Estimated by a model fitted to DFT

According to ML-predicted HSE06, the Ge_Si-Te_O complex in α-quartz SiO2 (remark: shallow levels aren't counted) has a position of the -1/-2 level above the VBM of 7.27 eV.
According to ML-estimated HSE06, the Zr_Si substitutional defect and the Be interstitial side by side in diamond cubic Si (remark: shallow levels aren't counted) has a ε(+2/0) − E_V of 0.52 eV.